Calculated results with some random noise added

| Crystal | Space group | Case | Functional | Remark | Result |
|---|---|---|---|---|---|
| baddeleyite-type hafnium oxide | - | Sr-Sr pair (Sr_Hf–Sr_Hf) | approximate hybrid DFT (HSE06) | the host may rearrange around Sr_Hf–Sr_Hf(0); the host may rearrange around Sr_Hf(0) | E_bind ((Sr_Hf–Sr_Hf)^0 formed from Sr_Hf^0 + Sr_Hf^0, isolated defects minus complex) 1.53 eV |
| theta-Al2O3 | C2/m | F on O's site next to a vacancy of Al | approximate hybrid DFT (HSE06) | v_Al(-3) may not be converged | E_bind (Fermi energy at mid-gap, isolated defects minus complex) 2.72 eV |